Surrogate-model predictions

Within ML-estimated r2SCAN+rVV10, P63/mmc GaSe(0001) on P-62m CaAgAs(10-10) is found to have a work of separation of 0.43 J m-2.

cubic Pt (100)/cubic ZrN (100) was studied in ML-estimated r2SCAN+rVV10, where its work of separation equals 3.89 J m-2.